Surrogate-model predictions

Crystal & Symmetry & System & Functional & Remark & Result \\
\hline
Ga2O3 & C2/m & -1 state of As_int, β-phase & ML-r2SCAN & - & migration enthalpy 0.43 eV \\
wurtzite GaN & P63mc & single Ga vacancy immediately neighbouring an empty Ga lattice site & ML-estimated HSE06 & shallow levels aren't counted & +1/0 level below the conduction band minimum 2.7 eV \\
monoclinic HfO2 & - & P_O substitution paired with a Li atom at an interstitial site & ML-predicted HSE06 & shallow levels aren't counted & E(+8/+6) − E_VBM 1 eV \\
zinc-blende SiGe & F-43m & nearest-neighbour configuration of Si at a site normally held by Ge and substitutional Zn on the Si site, an ordered alloy & ML-HSE06 & shallow levels aren't counted & 0/-1 ionization level above the VBM 0.26 eV \\
rhombohedral YOF & - & Pd_int(+1) & ML-r2SCAN & - & hopping barrier for long-range diffusion 1.67 eV \\
α-quartz SiO2 & - & complex of Ba in place of one Si atom and C replacing an O atom & ML-estimated HSE06 & shallow levels aren't counted & thermodynamic charge transition level (0/-1) from the valence band 4.36 eV \\
Hf0.5Zr0.5O2 in hafnia's polar orthorhombic form, with Hf and Zr in alternate (001) planes & - & nearest-neighbour configuration of the N_O substitutional defect and the Ge-on-Hf substitution & surrogate HSE06 & shallow levels aren't counted & energy of the +5/+3 transition above the valence band top 1.23 eV \\
α-Al2O3 & - & Zr on Al's site next to interstitial Ni & surrogate HSE06 & - & complex binding energy for total charge -1 1.32 eV \\